Surrogate-model predictions

[ML-predicted r2SCAN+rVV10] kagome CoSn(10-10)/bcc potassium(110) junction: ideal work of separation = 1.06 J/m²
[ML-predicted r2SCAN+rVV10] cubic aluminum arsenide (111)A/cubic strontium fluoride (111) junction: ideal work of separation = 1.12 J/m²
[ML-predicted r2SCAN+rVV10] hexagonal niobium nitride (10-10)/tetragonal lanthanum copper oxyselenide (102) junction (remark: this method failed a lab check: work of separation): ideal work of separation = 1.11 J/m²
[ML-predicted r2SCAN+rVV10] hexagonal titanium(0001)/rhombohedral B13C2(0001) junction: ideal work of separation = 6.04 J/m²
[ML-predicted r2SCAN+rVV10] tetragonal Cr5B3(112)/orthorhombic AgCu2PS4(010) junction (remark: this method failed a lab check: work of separation): ideal work of separation = 2.98 J/m²
[ML-predicted r2SCAN+rVV10] Fm-3m GeTe(110) on P63/mmc K3Sb(10-10): ideal work of separation = 0.54 J/m²
[ML-predicted r2SCAN+rVV10] P4/mbm YB4(100) on F-43m InP(111)A (remark: this method failed a lab check: work of separation): ideal work of separation = 2.23 J/m²
[ML-predicted r2SCAN+rVV10] monoclinic dicopper tin trisulfide (010)/cubic K2Pt(110) junction: ideal work of separation = 1.23 J/m²
[ML-predicted r2SCAN+rVV10] RuAl(110) on Nb2C(0001) (anti-CdI2 structure) (remark: this method has passed no lab check, and failed one on pairs that react): ideal work of separation = 5.04 J/m²
[ML-predicted r2SCAN+rVV10] cubic LaPt2(110)/tetragonal CuBSe2(101) junction (remark: this method failed a lab check: work of separation): ideal work of separation = 1.94 J/m²
[ML-predicted r2SCAN+rVV10] F-43m NiMnSb(110) on Fm-3m Pt(110): ideal work of separation = 3.86 J/m²
[ML-predicted r2SCAN+rVV10] orthorhombic YGe(010)/zircon-type calcium chromate (101) junction (remark: this method failed a lab check: work of separation): ideal work of separation = 2.18 J/m²
[ML-predicted r2SCAN+rVV10] P4/nmm HfSiS(001) on R-3c Zr3O(10-11): ideal work of separation = 1.69 J/m²
[ML-predicted r2SCAN+rVV10] hexagonal Ta2AlC(0001)/cubic SiC2N4(111) junction (remark: this method failed a lab check: work of separation): ideal work of separation = 2.14 J/m²
[ML-predicted r2SCAN+rVV10] tetragonal V8N(100)/cubic tantalum nitride (100) junction: ideal work of separation = 4.27 J/m²
[ML-predicted r2SCAN+rVV10] I4/mcm Zr2Si(001) on I4/mmm MoSi2(001): ideal work of separation = 4.25 J/m²
[ML-predicted r2SCAN+rVV10] Pnnm RuSb2(101) on P43212 Y2Ge2O7(001): ideal work of separation = 0.88 J/m²
[ML-predicted r2SCAN+rVV10] I41/amd Sn(100) on F-43m ScNiSb(110) (remark: this method failed a lab check: work of separation): ideal work of separation = 1.46 J/m²
[ML-predicted r2SCAN+rVV10] WC-type molybdenum phosphide (10-10)/orthorhombic lanthanum scandate (001) junction (remark: this method failed a lab check: work of separation): ideal work of separation = 1.36 J/m²
[ML-predicted r2SCAN+rVV10] palladium(001)/V-ended trivanadium silicide (001) (A15 type) (remark: this method has passed no lab check, and failed one on pairs that react): ideal work of separation = 5.01 J/m²
[ML-predicted r2SCAN+rVV10] bcc vanadium(100)/cubic carbon(111) junction (remark: this method failed a lab check: work of separation): ideal work of separation = 5.92 J/m²
[ML-predicted r2SCAN+rVV10] bcc lithium(100)/rock-salt terbium arsenide (100) junction: ideal work of separation = 1.42 J/m²
[ML-predicted r2SCAN+rVV10] tetragonal BST50(100) [perovskite (110)]/silicon carbide (110) (F-43m) junction: ideal work of separation = 3.09 J/m²
[ML-predicted r2SCAN+rVV10] rhombohedral LaCuO3(01-12)/cubic ZrRu(110) junction: ideal work of separation = 6.37 J/m²
[ML-predicted r2SCAN+rVV10] calcium(001)/aluminum nitride (10−10) (wurtzite type) (remark: this method failed its lab check): ideal work of separation = 1.74 J/m²
[ML-predicted r2SCAN+rVV10] hexagonal molybdenum monocarbide (10-10)/zinc-blende zinc telluride (111)B junction (remark: this method failed a lab check: work of separation): ideal work of separation = 0.78 J/m²
[ML-predicted r2SCAN+rVV10] R-3m Bi3Se4(0001) on Fm-3m Ag(110): ideal work of separation = 0.78 J/m²
[ML-predicted r2SCAN+rVV10] monoclinic Ni3Sn4(001)/tetragonal Ca4As2O(001) junction (remark: this method failed a lab check: work of separation): ideal work of separation = 1.01 J/m²
[ML-predicted r2SCAN+rVV10] cubic Mo3Ge(110)/chalcopyrite silver aluminum telluride (110) junction (remark: this method failed a lab check: work of separation): ideal work of separation = 2.57 J/m²
[ML-predicted r2SCAN+rVV10] copper(001)/zirconia(210) (polar orthorhombic hafnia structure) (remark: this method failed a lab check: a work of adhesion's change between two substrates): ideal work of separation = 1.17 J/m²
[ML-predicted r2SCAN+rVV10] tetragonal niobium arsenide (001)/rhombohedral PdCoO2(0001) junction: ideal work of separation = 5.69 J/m²
[ML-predicted r2SCAN+rVV10] cerium(001)/K-ended potassium magnesium fluoride (001) (cubic perovskite type) (remark: this method failed a lab check: a work of adhesion's change between two substrates): ideal work of separation = 0.47 J/m²